# Predictions of a model fitted to DFT for real and hypothetical materials (not calculations)

Calculations on Pr₃Y₃Co₁₂PW (P2₁, monoclinic) with ML-r2SCAN meta-GGA yield an incompressibility of 107 GPa.
With ML-r2SCAN+rVV10, we obtain for Na2In3 (I4/mmm) an incompressibility of 29.7 GPa.